Values estimated by a neural network for materials that may not exist (not calculations):

When K3Mn2Cl7 (I4/mmm) is calculated with ML-r²SCAN+U+rVV10, the energy separation to the next valence band of the same spin is 0.002 eV.

When NiLa3Se5N3 (P-3m1) is calculated with ML-r²SCAN+rVV10, the arithmetic mean of the phonon frequencies is 210 cm^-1.

We ran ML-r²SCAN+rVV10 shifted to the HSE06 gap on Rb2Tl2HgMn5Te8 (Pba2) and found that its optical absorption edge at 1 μm⁻¹ (direct transitions only) is 2.05 eV.

We ran ML-r²SCAN+U+rVV10 shifted to the HSE06 gap on NbTl2Br4F2 (I4/mmm) and found that its double refraction for 589 nm light is 0.101.